Calculated results with some random noise added

compound & space group & case & theory & remark & result \\
\hline
theta-alumina & - & oxygen monovacancy paired with a substitutional hafnium impurity at the aluminum site & approximate HSE06 hybrid DFT & - & trap level E$_{t}$ − E$_{v}$ (0/-) 5.42 eV \\
bixbyite indium oxide & Ia$\bar{3}$ & substitutional nitrogen impurity at the oxygen site paired with a substitutional aluminum impurity at the indium site & approximate HSE06 hybrid DFT & - & trap level E$_{t}$ − E$_{v}$ (2+/+) 1.54 eV \\
4H-silicon carbide & - & substitutional scandium impurity at the silicon site paired with a substitutional chlorine impurity at the carbon site & approximate HSE06 hybrid DFT & - & trap level E$_{t}$ − E$_{v}$ (0/-) 2.97 eV \\
tetragonal strontium titanate & I4/mcm & substitutional scandium impurity at the titanium site paired with a substitutional magnesium impurity at the titanium site & approximate HSE06 hybrid DFT & sensitive to the host's soft mode; the perfect host can distort, which the reference lacks; Mg_Ti–Sc_Ti(0) has rearranged away from the named sites; the host may rearrange around Mg_Ti–Sc_Ti(0); Mg_Ti–Sc_Ti(-1) has rearranged away from the named sites; the host may rearrange around Mg_Ti–Sc_Ti(-1) & trap level E$_{t}$ − E$_{v}$ (0/-) 0.63 eV \\
polar orthorhombic hafnium oxide & Pca2$_{1}$ & substitutional tantalum impurity at the hafnium site paired with a substitutional aluminum impurity at the hafnium site & approximate HSE06 hybrid DFT & some electrons of Al_Hf–Ta_Hf(-3) may be the host's own & trap level E$_{t}$ − E$_{v}$ (2-/3-) 5.19 eV \\
monoclinic HfZrO$_{4}$ (HZO) & Pc & substitutional aluminum impurity at the zirconium site paired with a substitutional aluminum impurity at the zirconium site, ordered alloy phase & approximate HSE06 hybrid DFT & the host may rearrange around Al_Zr–Al_Zr(0) & trap level E$_{t}$ − E$_{v}$ (0/2-) 1.34 eV \\
InGaZnO4 & P2/m & Li on Zn's site next to Zn on Ga's site, an ordered alloy & approximate HSE06 hybrid DFT & - & trap level E$_{t}$ − E$_{v}$ (0/-) 0.95 eV \\
hafnon (hafnium silicate) & - & substitutional titanium impurity at the hafnium site paired with a substitutional phosphorus impurity at the silicon site & approximate HSE06 hybrid DFT & - & trap level E$_{t}$ − E$_{v}$ (0/-) 6.39 eV \\
beta-gallium oxide & - & substitutional titanium impurity at the gallium site paired with a substitutional lithium impurity at the gallium site & approximate HSE06 hybrid DFT & - & trap level E$_{t}$ − E$_{v}$ (0/-) 1.32 eV \\
diamond-cubic germanium & Fd$\bar{3}$m & substitutional sulfur atom & approximate HSE06 hybrid DFT & - & trap level E$_{t}$ − E$_{v}$ (+/0) 0.66 eV \\
hexagonal gallium nitride & - & substitutional magnesium impurity at the gallium site paired with a substitutional calcium impurity at the gallium site & approximate HSE06 hybrid DFT & - & trap level E$_{t}$ − E$_{v}$ (0/-) 0.94 eV \\
sinoite (disilicon dinitride oxide) & - & oxygen-on-nitrogen antisite defect & approximate HSE06 hybrid DFT & some electrons of O_N(-3) may be the host's own & trap level E$_{t}$ − E$_{v}$ (-/3-) 5.63 eV \\
w-aluminum nitride & - & substitutional zinc impurity at the aluminum site paired with a substitutional germanium impurity at the aluminum site & approximate HSE06 hybrid DFT & - & trap level E$_{t}$ − E$_{v}$ (0/2-) 5.21 eV \\
monoclinic zirconia & - & substitutional tantalum impurity at the zirconium site paired with a substitutional lanthanum impurity at the zirconium site & approximate HSE06 hybrid DFT & the host may rearrange around La_Zr–Ta_Zr(+2) & trap level E$_{t}$ − E$_{v}$ (2+/+) 0.53 eV \\
low quartz (silica) & - & substitutional tin impurity at the silicon site paired with a substitutional hafnium impurity at the silicon site & approximate HSE06 hybrid DFT & the host may rearrange around Hf_Si–Sn_Si(-1) & trap level E$_{t}$ − E$_{v}$ (0/-) 5.52 eV \\
zincite (zinc oxide) & - & zinc monovacancy paired with a substitutional copper impurity at the zinc site & approximate HSE06 hybrid DFT & - & trap level E$_{t}$ − E$_{v}$ (0/-) 0.23 eV \\